ML estimates for materials that may not exist (not first-principles results).

Q: What does ML-r²SCAN+rVV10 give for a-Al₀.₆₃Hf₀.₂₈Sn₀.₀₉O₁.₆₈₅ (remark: a learned potential made the glass)?
A: The formation energy E_f is -3.21 eV per atom.

Q: What does ML-r²SCANh give for Sr2Ca4Sn3S6O6 (C2/m) (remark: without LO-TO splitting)?
A: The highest phonon wavenumber at q = 0 (without LO–TO splitting) is 682 cm^-1.

Task: estimate the ML-r²SCAN+U result for SrCa30NiO32 (P4/mmm).
Answer: formation enthalpy -3.18 eV per atom

Q: What does ML-r2SCAN give for the Zr₂Rh/3C-SiC(001) contact?
A: The interfacial energy σ is 1.15 J/m^2.